# Values estimated by a neural network for possibly hypothetical materials (not simulated directly)

- amorphous Y2O3-doped SiO2 (18.3 mol% Y2O3): ML-r²SCAN with HSE06's shift (remark: a learned potential made the glass; this method failed a lab check) predicted E_Tauc 6.54 eV